According to ML-r2SCAN, a neutral P vacancy (V_P) in tungsten phosphide [#141] (at the P-rich extreme) has a ΔM_net of -0.01 Bohr magnetons.
According to ML-r2SCAN, In6 Ir1 Pd2 Sc3 Zn11 [#10] has a reflectance (λ = 650 nm) of 61.0 %.